Estimated by a model fitted to DFT

Formula, Theory, Remark, Work of separation [J/m²]
LiGa(100)/RuO2(110) stack, ML-predicted r2SCAN+rVV10, -, 2.77
CoSn(20-21)/Ti6Ge5(110) stack, ML-predicted r2SCAN+rVV10, -, 3.57
SnSe(100) (Pnma)/La2O2Se(01-11) stack, ML-predicted r2SCAN+rVV10, -, 0.49
TaN(10-10) (P-62m)/RbLuO2(10-14) stack, ML-predicted r2SCAN+rVV10, this method failed a lab check: work of separation, 1.33